# Output of a DFT surrogate (not calculations)

| Compound | Symmetry | Method | Remark | Result |
|---|---|---|---|---|
| InPd2Pr2 | P4/mbm, tetragonal | ML-r2SCAN meta-GGA | - | reflectance at a wavelength of 650 nm 50.5 % |
| Al4PdMgGe2 | R-3m, rhombohedral | ML-r2SCAN meta-GGA | - | A^U 0.57 |
| CsSnMgF5 | Imma | ML-r2SCAN+U shifted to the HSE06 gap | - | refractive index at 589 nm for light polarized along c 1.63 |
| GeB4O7 | P422, tetragonal | ML-r2SCAN meta-GGA | - | conduction-band density-of-states effective mass 1.63 m_0 |
| CuCa8GeB2 | P-6m2, hexagonal | ML-r2SCAN meta-GGA | - | absorptive part of the interband relative permittivity at 2 eV 8.4 |
| Ta2AlCr2Ge2Rh6 | Cmcm, orthorhombic | ML-r2SCAN meta-GGA | - | absorptive part of the interband relative permittivity at 2 eV 26.5 |
| ordered Na0.5Li0.5VZnO4 | P-1, triclinic | ML-r2SCAN shifted to the HSE06 gap | - | long-wavelength limit of the optical refractive index n_∞ 1.89 |
| Rh2YB2 | I4/mmm, tetragonal | ML-r2SCAN meta-GGA | probably metallic, and in good metals electrons carry most of the heat | minimum lattice thermal conductivity 1.28 W/m·K |
| PrB2O4Br | P-1, triclinic | ML-r2SCAN meta-GGA | - | valence-band Fröhlich constant 5.7 |
| Sr4Te3W3O16 | P1, triclinic | ML-HSE06 hybrid DFT | - | refraction index 2.04 |
| Cu2MgSnTe4 | I-42m | ML-HSE06+SOC | - | conduction-band density-of-states effective mass 0.32 m_0 |
| Sn2Al3CoSc2Mn | Amm2, orthorhombic | ML-r2SCAN meta-GGA | - | elastic modulus c33 166 GPa |